Properties predicted by machine learning for known or invented materials (not first-principles results):

Nb6Ir5Cu (Cmmm) by ML-r²SCAN → absorptive part of the interband relative permittivity at 0.5 eV 93
Sc6As3P2S (C2/m) by ML-r²SCAN → volume-normalized absorption cross section of a small nanosphere in water (700–1350 nm) 5.15 μm²/μm³